Sc$_3$InGa$_2$ [P6/mmm] by ML-r²SCAN => plasma frequency 3.53 eV
ZnAuIn$_2$ [P4/nbm] by ML-r²SCAN => plasma frequency 7.77 eV
Zr2Pt9Ag [P4/mmm] by ML-r²SCAN => plasma frequency 4.05 eV
Sc3Mg3Pd2Cd [P3m1] by ML-r²SCAN => plasma frequency 3.50 eV
BaGdPd$_2$P$_2$ [P6$_3$/mmc] by ML-r²SCAN => plasma frequency 3.71 eV
In$_2$PtPd$_3$Sb$_4$ [P-4m2] by ML-r²SCAN => plasma frequency 4.52 eV
LaPt$_6$Ga$_4$ [P-6m2] by ML-r²SCAN => plasma frequency 3.63 eV
Y$_3$Cu$_2$Sc [P4/mmm] by ML-r²SCAN => plasma frequency 3.27 eV
Ca$_6$Zn$_3$IrPt$_2$ [Pm] by ML-r²SCAN => plasma frequency 3.07 eV
Co$_4$AgSn [Cmmm] by ML-r²SCAN => plasma frequency 5.35 eV
Sr$_5$Si$_3$F [I4/mcm] by ML-r²SCAN => plasma frequency 1.30 eV
Sr$_2$CaTaO$_6$ [F222] by ML-r²SCAN, from the Fermi surface => mean plasma frequency 0.79 eV
Ta4AlB [Cmmm] by ML-r²SCAN => plasma frequency 3.58 eV
Ba$_2$SrRuPbO$_7$ [P-3m1] by ML-r²SCAN => plasma frequency 1.17 eV
Ba$_4$AgIn$_2$ [I4/mmm] by ML-r²SCAN => plasma frequency 2.69 eV
NbZn$_5$ [Cmmm] by ML-r²SCAN => plasma frequency 4.63 eV
La$_2$Ru$_3$ [Cmce] by ML-r²SCAN => plasma frequency 2.43 eV
Ta2Pd8Si [Immm] by ML-r²SCAN => plasma frequency 3.20 eV
Ti$_6$Al$_3$Pd$_4$N$_2$ [Cmmm] by ML-r²SCAN => plasma frequency 2.50 eV
Y$_2$PtCuGa$_4$ [Amm2] by ML-r²SCAN => plasma frequency 3.47 eV
Zr$_2$Ti$_4$CoPd$_{21}$ [Cm] by ML-r²SCAN => plasma frequency 2.55 eV
Sr$_7$Mg$_{11}$Bi$_{17}$ [Cm] by ML-r²SCAN+rVV10 => plasma frequency 2.41 eV
Ag$_3$Au$_3$Ga$_2$ [Cmcm] by ML-r²SCAN => plasma frequency 5.74 eV
Ir2RhTi [Fmmm] by ML-r²SCAN => plasma frequency 5.27 eV
Zr$_4$CuGaC$_2$ [P-6m2] by ML-r²SCAN => plasma frequency 3.34 eV
La$_3$Al$_2$CrCu$_8$Pd [Cm] by ML-r²SCAN => plasma frequency 2.48 eV
La$_7$TiNi$_8$Ag$_{14}$ [F-43m] by ML-r²SCAN => plasma frequency 2.38 eV
Y$_2$NiGa$_3$ [Pmm2] by ML-r²SCAN => plasma frequency 4.18 eV
Au$_2$Hg$_3$ [P4$_1$32] by ML-r²SCAN => plasma frequency 4.25 eV
GaSn$_2$Ge$_2$ [I4$_1$/amd] by ML-r²SCAN => plasma frequency 3.37 eV
Sc$_3$V$_7$Ga$_2$FeNi [P4mm] by ML-r²SCAN => plasma frequency 2.33 eV
CuSeF [P-1] by ML-r²SCAN => plasma energy in r2SCAN 2.27 eV